Approximate values: calculated results with some random noise added.

At the approximate HSE06 level, the association energy (Fermi level at the conduction band minimum, positive means attraction) for Cl on C's site next to a vacancy of Si in 4H-SiC (P63mc) (remark: v_Si(-4) may not be converged; v_Si can rearrange into a lower defect) is 5.5 eV.
In this work, the association energy (Fermi level at the valence band maximum, positive means attraction) for S on Si's site next to Te on Si's site in diamond cubic Si (Fd-3m) at the approximate HSE06 level is 0.63 eV.
If you need the association energy (Al_Hf^- + W_Hf^2+ -> (Al_Hf–W_Hf)^+, positive means attraction) for the (W_Hf–Al_Hf) defect complex in ordered Hf0.5Zr0.5O2 (Pc, No. 7, ordered mixed crystal), approximate PBE0 gives 0.9 eV.
For reference, the approximate PBE0 association energy (O_N^+ + V_Si^4- -> (O_N–V_Si)^3-, positive means attraction) for the (V_Si–O_N) defect complex in sinoite (disilicon dinitride oxide) (remark: O_N–v_Si(-3) may not be converged; O_N–v_Si can rearrange into a lower defect; v_Si(-4) may not be converged; v_Si can rearrange into a lower defect) is 5.46 eV.
In the case of the (Na_i–C_Si) defect complex in Si (elemental silicon) (remark: the host may rearrange around C_Si–Na_i(-1)), the association energy (Fermi level at the conduction band minimum, positive means attraction) from approximate HSE06 is 0.41 eV.
The value we adopt for the approximate r2SCAN association energy (Hf_La^+ + O_i^+ -> (Hf_La–O_i)^2+, positive means attraction) of the (O_i–Hf_La) defect complex in hexagonal lanthanum sesquioxide (P-3m1, No. 164) is 0.76 eV.
Using approximate HSE06, we find that the association energy (S_As^+ + V_As^+ -> (S_As–V_As)^2+, positive means attraction) for the (V_As–S_As) defect complex in GaAs (gallium monoarsenide) (remark: S_As–v_As can rearrange into a lower defect; v_As can rearrange into a lower defect) is about -0.02 eV.
Question: For the (O_C–Al_Si) defect complex in 4H-carborundum (P63mc, No. 186), what is the association energy (Al_Si^- + O_C^+ -> (Al_Si–O_C)^0, positive means attraction) in approximate HSE06? Answer: 1.41 eV.
Based on approximate r2SCAN, the association energy (F_O^- + Zr_Si^0 -> (F_O–Zr_Si)^-, positive means attraction) for the (Zr_Si–F_O) defect complex in low quartz (silicon(IV) oxide) is estimated at about 0.53 eV.
Entry for the (C_N–C_Ga) defect complex in GaN (gallium mononitride) (remark: the host may rearrange around C_Ga–C_N(+3)): approximate r2SCAN association energy (C_Ga^2+ + C_N^+ -> (C_Ga–C_N)^3+, positive means attraction) = 1.65 eV.
